Surrogate-model predictions

At the ML-hybrid DFT (HSE06) level, Al on N's site next to Ga on Al's site in wurtzite AlN (P63mc) (remark: shallow levels aren't counted) shows a transition level ε(1+/0) measured from the VBM of 3.15 eV.
According to surrogate hybrid DFT (HSE06), a La–Fe defect pair (La_Ga–Fe_Ga) in hexagonal GaN (remark: shallow levels aren't counted) has a transition level ε(0/1-) measured from the VBM of 2.7 eV.
According to ML-hybrid DFT (HSE06), K on Ga's site next to S on O's site in beta-Ga2O3 (C2/m) (remark: shallow levels aren't counted) has a transition level ε(0/2-) measured from the VBM of 2.58 eV.
At the ML-predicted hybrid DFT (HSE06) level, a F–La defect pair (F_i–La_Hf) in m-HfO2 (remark: shallow levels aren't counted) shows a transition level ε(0/2-) measured from the VBM of 1.69 eV.
At the ML-estimated hybrid DFT (HSE06) level, a vacancy–Nb defect pair (V_O–Nb_Al) in θ-Al2O3 (remark: shallow levels aren't counted) shows a transition level ε(0/1-) measured from the VBM of 5.77 eV.
According to ML-estimated hybrid DFT (HSE06), Si-site vanadium next to Si-site vanadium in 4H-SiC (P6_3mc, no. 186) (remark: shallow levels aren't counted) has a transition level ε(1-/2-) measured from the VBM of 2.59 eV.
According to ML-estimated hybrid DFT (HSE06), a Zn–Al defect pair (Zn_Hf–Al_Zr) in hafnium zirconium oxide HfZrO4 (Pc, no. 7) (an ordered alloy) (remark: shallow levels aren't counted) has a transition level ε(3-/5-) measured from the VBM of 5.54 eV.
According to estimated hybrid DFT (HSE06), a Pt–Ag defect pair (Pt_Si–Ag_Si) in diamond cubic Si (Fd-3m, no. 227) (remark: shallow levels aren't counted) has a transition level ε(0/1-) measured from the VBM of 0.62 eV.